Surrogate-model predictions for real and hypothetical materials (not first-principles results)

amorphous Ge66Si19Sn15 oxide was studied in ML-r²SCAN+rVV10 (remark: a learned potential made the glass), where its density equals 3.77 g/cm³.

Within ML-r²SCAN+rVV10, amorphous Sb22Te26As47S5 (remark: a learned potential made the glass) is found to have a density of 5.40 g/cm³.

Within ML-r²SCAN+rVV10, amorphous 76.5ZrO₂·12.3Nb₂O₅·11.1La₂O₃ (remark: a learned potential made the glass) is found to have a density of 5.53 g/cm³.

a-Si₀.₄₃B₀.₄₃Mg₀.₁₄O₀.₆₅₈N₀.₆₅₈ was studied in ML-r²SCAN+rVV10 (remark: a learned potential made the glass), where its density equals 2.44 g/cm³.